A fitted model's guesses for materials that may not exist (not calculations):

formula  space group  system  theory  remark  result
Pr5 Pt2  C2/c  neutral Pt vacancy (VPt), Pt-rich  ML-r²SCAN  -  defect formation enthalpy ΔH<sub>f</sub> 3.27 eV
B1 Lu1 Mn1 O5  P2<sub>1</sub>/c  -  ML-r2SCAN+U  -  shear modulus 104 GPa
cubic Y<sub>2</sub>Ti<sub>2</sub>O<sub>7</sub> (110)/cubic GaN (110)  -  -  ML-r2SCAN+rVV10 with HSE06 band edges  -  valence band offset E<sub>v</sub>(film) − E<sub>v</sub>(substrate) -1.61 eV
Ba3SiO  Pnma  O vacancy  ML-HSE  further charges may be stable  (+/0) defect level above the top of the valence band 0.45 eV
La5 Ru6 Sr5  C222  (011) slab  an ML model of the study of adsorption in HSE06+D4 (starting from r2SCAN's structures)  -  energy of adsorption of HCOO from the D4-corrected HSE06 hybrid functional -3.73 eV
cubic ZrN (100)/cubic AgCl (100) interface  -  -  ML-r2SCAN+rVV10  this method failed a lab check  interface separation energy 1.42 J/m^2
orthorhombic ZnSiN<sub>2</sub> (010)/cubic NaF (100)  -  -  ML-r2SCAN+rVV10 with HSE06 band edges  -  valence band offset E<sub>v</sub>(film) − E<sub>v</sub>(substrate) 4.09 eV
Cu  -  isolated Ta solute atom  ML-r²SCAN  -  solution energy referenced to the solute's elemental chemical potential 1.39 eV
Ge1 K2 O12 Te3  P-3m1  (10-12) slab  ML-r2SCAN+rVV10  -  ionization potential (IP) 6.39 eV
Ba1 O6 Pt1 Se1  P312  -  ML-HSE  -  estimated VBM–CBM gap 3.76 eV
bilayer Mn<sub>3</sub>Te<sub>4</sub>  -  -  ML-r2SCAN+rVV10  this method failed a lab check  separation work 0.505 J/m^2
Ge2 P2 Zn1  I4<sub>1</sub>/amd  -  ML-HSE  -  estimated VBM–CBM gap 0.42 eV
NaZnAs  P4/nmm  As vacancy, in the growth that favours it most  ML-r2SCAN with HSE06 band edges  further charges may be stable  formation energy with the Fermi level at midgap 1.58 eV
amorphous Mg-doped HfO<sub>2</sub> (9 cation % Mg)  -  -  ML-r2SCAN with HSE06's shift  a learned potential made the glass; this method failed a lab check  estimated optical band gap (Tauc) 5.51 eV
Bi1 S4 Sc1  P2/c  -  ML-HSE  -  static dielectric constant 23.2
Ba1 F2  Fm-3m  (331) slab, from the bulk band edges  ML-r²SCAN  -  ionization potential (IP) 7.43 eV
CaHfO<sub>3</sub>/LaAlO<sub>3</sub> heterojunction, coherently strained to (001)-oriented NaNbO<sub>3</sub>  -  -  an ML model of a dielectric-dependent hybrid + spin-orbit coupling  this method failed a lab check  conduction band offset E<sub>c</sub>(second layer) − E<sub>c</sub>(first layer) -0.94 eV
Ca2 Cu1 Ni1 P2  P-6m2  -  ML-r²SCAN  -  estimated VBM–CBM gap 0.00 eV
Y6TaMnCo3S19  Pma2  -  ML-r2SCAN+rVV10  without LO-TO splitting  maximum zone-center phonon frequency (no LO-TO splitting) 423 cm-1
Cl5 F1 N3 Ta4 Ti2  Cm  -  ML-r2SCAN+D4  -  shear modulus 28.0 GPa
MnCl<sub>2</sub>·2H<sub>2</sub>O  C2/m  -  ML-r2SCAN+U+rVV10  -  CBM effective mass 0.46 m_e
CaSiO3  C2/c  O vacancy, in the growth that favours it most  ML-r2SCAN with HSE06 band edges  further charges may be stable  formation energy with the Fermi level at midgap 0.97 eV
GaAsP (P fraction 0.0625)/In<sub>0.9375</sub>Al<sub>0.0625</sub>As<sub>0.6875</sub>P<sub>0.3125</sub> heterojunction, coherently strained to (001)-oriented Hg<sub>0.625</sub>Mg<sub>0.375</sub>S  -  -  ML-HSE06 + spin-orbit coupling  this method failed a lab check  valence band offset E<sub>v</sub>(first layer) − E<sub>v</sub>(second layer) 0.13 eV
Hf3 N2 Ta1  P-3m1  neutral N vacancy (VN), N-rich  ML-r²SCAN  -  defect formation enthalpy ΔH<sub>f</sub> 3.83 eV
ZnS0.3125Te0.6875/Si0.9375Sn0.0625 on Si0.25Ge0.75(001)  -  -  ML-HSE06 + spin-orbit coupling  this method failed a lab check  conduction band offset E<sub>c</sub>(second layer) − E<sub>c</sub>(first layer) -0.73 eV
Bi5 La3 O12  C2/m  -  ML-HSE  -  estimated VBM–CBM gap 3.38 eV
amorphous B<sub>4</sub>C (2.407 g/cc)  -  -  ML-r2SCAN+rVV10  a learned potential made the glass  formation energy per atom (E<sub>form</sub>) 0.26 eV per atom
KCu2AsS3  P-1  -  ML-HSE  -  estimated VBM–CBM gap 2.20 eV
In0.25Ga0.75As0.1875Sb0.8125/In0.4375Ga0.5625As0.375Sb0.625 on GaAs(001)  -  -  ML-HSE06 + spin-orbit coupling  this method failed a lab check  valence band offset E<sub>v</sub>(first layer) − E<sub>v</sub>(second layer) 0.13 eV
Ba1 Be1 Hg3 Mg13 Te18  Pmn2<sub>1</sub>  -  ML-r2SCAN+rVV10  -  incompressibility 38.1 GPa
Rb2TlCd2Br5Cl2  P4/mmm  -  ML-r2SCAN and r2SCAN+rVV10  -  static dielectric constant 12.7
InAlSb (In fraction 0.375)/InGaSb (In fraction 0.5) heterojunction, coherently strained to (001)-oriented In<sub>0.75</sub>Al<sub>0.25</sub>Sb  -  -  ML-HSE06 + spin-orbit coupling  this method failed a lab check  valence band offset E<sub>v</sub>(first layer) − E<sub>v</sub>(second layer) -0.26 eV